Working with NdAl0.06Ga0.94Si? Remember its ML-estimated bulk modulus B is 85 GPa.